Estimates, from a fitted model

Columns: ML-estimated fusion temperature [K]; ML-estimated volume per atom [Å³]
TiGa = 1736 15.97
YbAl = 1253 24.2
ScV2 = 1597 17.24
Tl3SrCl6 = 694 30.0
Yb2Eu6Cu3Re3P14 = 1588 19.55
CrAg(OS3)2 = 723 20.2
Fm-3m MoC = 2957 10.23
Al2Mg = 984 18.66
Rb3TlGaBi3Se8 = 939 31.5
NiSe3F14 = 434 14.65
F2 = 78.0 15.15
thulium phosphide = 2935 21.8
sulfur hexachloride = 235 26.9
NaIr = 1299 18.16
CaCo = 1042 24.9
Imma CsRu2 = 1016 26.5
NaMnO4 = 625 14.11
CaSi3 = 1229 18.84
Na8HfO6 = 1469 13.74
LaFe2Sn = 1517 20.5
Lu3Sc5O12 = 2538 12.25
Y5Lu3S12 = 1802 22.9
antimony pentabromide = 317 36.6
K2WBr6 = 806 31.2
Na2SbBr5 = 637 31.9
Nd3Al5O12 = 2121 11.36
Ia-3d La3In5O12 = 2119 14.51
dihafnium nitride (P4/nmm) = 2899 15.31
K3Ba4Si6H3O19 = 1307 14.42
Tb4OBr6 = 1266 27.7
VPPt = 1568 13.75
Co3Bi2S2 = 1053 17.67